A machine-learned model estimated all of the following values to approximate the stated functional; they are not calculations or measurements. Some random noise has been added.

When a vanadium interstitial neighboring a tellurium atom occupying an oxygen lattice site in zircon-type ZrSiO4 is treated with estimated HSE06, the complex binding energy (> 0 is attractive) for neutral pair from neutral constituents is about 0.6 eV.
The value we adopt for the estimated HSE06 binding energy (positive if they attract) (between neutral defects) of Si-site Sr paired with Li in an interstitial position in 4H-SiC (P63mc, hexagonal) is about 2.5 eV.
Turning to the (B_i + La_Zn) complex in zinc oxide ZnO, the estimated HSE06 binding energy (positive if they attract) (between neutral defects) amounts to -0.2 eV.
For the V_O-Ge_Al complex in alpha-alumina (R-3c, no. 167), the binding energy (positive if they attract) (between neutral defects) expected from estimated HSE06 is 2.39 eV.
Based on estimated HSE06, the binding energy (positive if they attract) (between neutral defects) for the phosphorus-sulfur pair (P_O–S_i) in quartz (silicon dioxide) (P3_221, no. 154) is estimated at about 2.1 eV.
Entry for As_O-Ag_i in HfZrO4 (HZO) (Pc, ordered alloy structure): estimated HSE06 pair binding energy (positive if bound) for neutral pair from neutral constituents = 3.12 eV.
This section concerns interstitial Cu next to interstitial Cu in zinc-blende AlAs (F-43m), whose E_b (isolated defects minus complex) for neutral defects in estimated HSE06 is about 0.3 eV.
Going by estimated HSE06, the pairing energy (isolated neutral defects minus neutral pair, positive if bound) for a complex of Sc at a site normally held by W and the Ni adatom at nearest-neighbour separation in 1L WS$_{2}$ should be about 2.4 eV.
Our estimated HSE06 estimate of the pairing energy (positive = bound) for neutral pair from neutral constituents for the (P$_{\mathrm{O}}$–Si$_{\mathrm{Be}}$) defect complex in bromellite (beryllium oxide) is about 5.8 eV.
Q: What is the estimated HSE06 pair binding energy (positive if bound) for neutral pair from neutral constituents for Ru substituting for N neighboring Cd substituting for Si (RuN–CdSi) in sinoite (Si₂N₂O)? A: 2.6 eV.
For Al at an interstitial site complexed with Au at an interstitial site in monoclinic ZrO2 (P2_1/c, no. 14), we find the estimated HSE06 binding energy (positive if they attract) (between neutral defects) to be 2.42 eV.
According to estimated HSE06, the binding energy for neutral pair from neutral constituents (energy released on pairing) for a Mo–O defect pair (Mo(i)–O(i)) in tetragonal SnO equals 0.0 eV.
The neutral-state binding energy obtained with estimated HSE06 for the C-on-Te substitution as a nearest neighbour of Se at a site normally held by Mo in 1L MoTe$_{2}$ is about 0.10 eV.
Next is Pd at an interstitial site next to an In dopant on a Cd site in cubic cadmium telluride, where estimated HSE06 puts the association energy (neutral defects, energy released on pairing) at 0.64 eV.
Applied to a pair made of As replacing O and P replacing O in cubic yttrium oxide, estimated HSE06 gives the E_bind (positive if bound) for neutral pair from neutral constituents as about 1.9 eV.
